SrAu3Sb2 (P-1) by ML-r2SCAN+rVV10 → estimated E$_{g}$ 0.00 eV
melt-quenched amorphous Hf$_{0.72}$Si$_{0.17}$Bi$_{0.11}$O$_{x}$ by ML-r2SCAN+rVV10 (remark: a learned potential made the glass) → E-modulus 118 GPa
NdOSe (No. 64), Se vacancy (V$_{Se}$) diffusion, ion charge: 2, path: the easiest by ML-HSE06 on a learned potential's paths → migration barrier 0.64 eV
ZnSnGeO5 (C2/c) by ML-r²SCAN → m$_{h}$* 3.22 mₑ